Calculated results with some random noise added

When O substituting for N paired with a single C atom replacing N at nearest-neighbour distance in wurtzite GaN is calculated with approximate HSE06, the binding energy, neutral complex from neutral partners is 3.2 eV.